Estimated by a model fitted to DFT

1. sapphire (Al2O3), W_Al–C_Al complex: surrogate HSE06 hybrid DFT E_bind (C_Al^{+} + W_Al^{3+} -> (C_Al–W_Al)^{4+}, positive if bound) 0.13 eV